## Al₅C₃N (0001) contacted by TaC (100)
ML-r2SCAN+rVV10 with HSE06 band edges results
remark: this method failed a lab check
EF − Ev at the interface: 1.68 eV

## ZnTe (110) contacted by Mo (110)
ML-r2SCAN+rVV10 with HSE06 band edges results
remark: this method failed a lab check
EF − Ev at the interface: 1.43 eV